Approximate values: calculated results with some random noise added.

The approximate r2SCAN+rVV10 with HSE06 band edges value of the valence band offset (film relative to the substrate) for tetragonal AlInAs₂ (001) [zincblende (100)] covered by cubic IrP₃ (100) is about 0.7 eV.
For a system consisting of Mg substituting for Al or Ga at the AlN/GaN(0001) interface (2.85×10¹⁴ cm⁻²), the approximate HSE06 energy difference ΔE for Ga-site substitution in the first GaN atomic layer, measured from the main interface site is 0.0 eV.
According to approximate HSE06, the pairing energy for neutral pair from neutral constituents (positive if bound) for the F_O-V_O associate in A-lanthanum oxide (remark: a level of F_O(0) may be missing) equals about -0.09 eV.
In the approximate PBE0 description of the In_Sn-In_Sn associate in rutile tin dioxide, the trap level Et − Ev (0/−) is 1.2 eV.
Evaluating the segregation free energy at grain boundaries (ΔF_seg) for Sr in Ir at 750 K with approximate r2SCAN gives about -2.1 eV.
For the p-type Schottky barrier for the monoclinic Co₂Al₉ (101)/rhombohedral Bi₂Se₃ (0001) interface (remark: this method failed a lab check: a barrier's change between two metals on one substrate), the approximate r2SCAN+rVV10 with HSE06 band edges value is 1.04 eV.
